Q: What does ML-r²SCAN+rVV10 give for amorphous Hf67Si23Al10 oxide (remark: a learned potential made the glass)?
A: The elastic modulus is 126 GPa.

Task: estimate the ML-r²SCAN with HSE06 band edges result for a HfMo2/BeTe(110) Schottky contact (remark: this method failed a lab check).
Answer: φBn 1.40 eV

Task: estimate the ML-r2SCAN meta-GGA result for a (2 1 1)-oriented ScAu3 surface (space group #221).
Answer: vacuum work function 4.28 eV

Q: What does ML-r²SCAN+rVV10 give for the orthorhombic BaCO3(001)/cubic SrTiO3(100) interface (remark: this method failed a lab check)?
A: The work per unit area to separate the interface into two free surfaces is 1.00 J m-2.

Q: What does ML-HSE06 hybrid DFT give for the point defect V_O in Ra4Ta2O9 (space group #176) (remark: further charges may be stable)?
A: The ε(+/0) − Ev is 3.80 eV.

Q: What does ML-r²SCAN+rVV10 give for the (10-1) surface of Sr2Ge2S5 (space group P21/c)?
A: The ionization potential (IP) is 4.94 eV.

Task: estimate the ML-HSE06 hybrid DFT result for a (21-34)-oriented tristrontium tungstate surface (space group #148) (from the bulk band edges).
Answer: ionization potential (IP) 5.58 eV

Task: estimate the ML-r2SCAN meta-GGA result for MnIrGa2 (space group #123).
Answer: estimated bandgap 0.00 eV

Q: What does ML-r²SCAN+rVV10 with HSE06 band edges give for Cu(001) deposited on SrF2(110)?
A: The φBn is 3.85 eV.

Q: What does ML-r2SCAN meta-GGA give for an YGa2/Si(111) Schottky contact, with Ga segregation?
A: The areal energy density of the interface is 0.47 J m-2.

Q: What does ML-r2SCAN meta-GGA give for the point defect V_O^{0} in potassium orthostannate (space group #2) (O-rich)?
A: The ΔEf is 3.47 eV.

Task: estimate the ML-r2SCAN meta-GGA result for crystalline IrTa/amorphous HfO2 (remark: a learned potential made the glass; this method failed a lab check).
Answer: Φm,eff 4.16 eV

Task: estimate the ML-r²SCAN, quasi-harmonic to first order result for Gd2O2ICl (space group P4mm).
Answer: r²SCAN orientation-averaged coefficient of linear thermal expansion at room temperature 16.2 ppm/K

Q: What does ML-r²SCAN, quasi-harmonic to first order give for VFeMnSi (space group #216)?
A: The r²SCAN orientation-averaged coefficient of linear thermal expansion at room temperature is 6.2 ppm/K.

Task: estimate the ML-r2SCAN meta-GGA result for a (1 1 0)-oriented Cs2KGdF6 surface (space group #87).
Answer: E_surf 0.31 J m-2

Q: What does ML-r²SCAN+rVV10 give for the anti-K2NiF4-type Ca4Bi2O(001)/rhombohedral KTbS2(10-14) interface (remark: this method failed a lab check)?
A: The work per unit area to separate the interface into two free surfaces is 0.65 J m-2.

Q: What does ML-r²SCAN+rVV10 give for Ti2Cr9Si9W4C3 (space group #193)?
A: The ΔHf is -0.34 eV per atom.

Task: estimate the ML-r2SCAN meta-GGA result for a-Ge0.17Sb0.16Te0.2Se0.47 (remark: a learned potential made the glass).
Answer: ε(0) 17.0

Q: What does ML-r²SCAN+D3 give for a-Al0.05As0.06Se0.89 (remark: a learned potential made the glass)?
A: The energy of formation per atom is -0.01 eV per atom.

Q: What does ML-r²SCAN+D4 give for Ho2SCl2 (space group #166)?
A: The ΔHf is -2.40 eV per atom.

Task: estimate the ML-r²SCAN+rVV10 result for 2L-TiCl3 (SG 151) (remark: this method failed a lab check).
Answer: energy per unit area required to separate the layers 0.187 J m-2

Task: estimate the ML-r2SCAN meta-GGA result for LiInMgWN4 (space group #7).
Answer: incompressibility 108 GPa

Q: What does ML-r²SCAN+rVV10 give for the cubic La(100)/tetragonal Cu2HgSiTe4(110) interface, coincidence cell 3 (remark: this method failed a lab check)?
A: The work per unit area to separate the interface into two free surfaces is 2.44 J m-2.

Task: estimate the ML-r²SCAN with HSE06's shift result for amorphous B61Si23Hf16 oxide (remark: a learned potential made the glass; this method failed a lab check).
Answer: estimated optical band gap (Tauc) 6.58 eV

Q: What does ML-HSE06 hybrid DFT give for the point defect Zn_Cu in Cu3Ag7Sb6Mo2S20 (space group #121) (remark: further charges may be stable)?
A: The ε(+/0) − Ev is 1.14 eV.

Q: What does ML-r²SCAN+rVV10 give for RaHfSe2 (space group #194)?
A: The estimated bandgap is 0.00 eV.

Q: What does ML-r2SCAN meta-GGA give for Pt8GaSi2 (space group #12)?
A: The plasma frequency ωp is 4.17 eV.

Q: What does ML-r2SCAN meta-GGA give for calcium gallium sulfide (space group #74)?
A: The hole mass is 1.02 m_e.

Q: What does ML-r²SCAN+rVV10 give for a-Ge0.1Si0.05Te0.56S0.29 (remark: a learned potential made the glass)?
A: The elastic modulus is 17.8 GPa.

Task: estimate the ML-r²SCAN with HSE06 band edges result for a PdGa5/ZnO(0001) Schottky contact (remark: this method failed a lab check).
Answer: φBn -0.03 eV

Q: What does ML-r²SCAN+rVV10 give for Mg3VTl8Li4As16 (space group #8)?
A: The estimated bandgap is 0.00 eV.

Q: What does ML-r2SCAN meta-GGA give for CrPt12Au3 (space group #123)?
A: The estimated bandgap is 0.00 eV.